Estimates from a network trained on simulations for materials that may not exist

- Al₁₂Y₃Zn₄Zr₄ [Immm]: ML-r2SCAN R at λ = 450 nm 53.5 %
- rubidium iodate [R3m]: ML-r2SCAN magnetization M 0.001 μ_B/atom